{"compound": "ZrNiPtGa", "space_group": "I-4m2", "method": "ML-r2SCAN meta-GGA", "shear modulus of elasticity [GPa]": 40.2}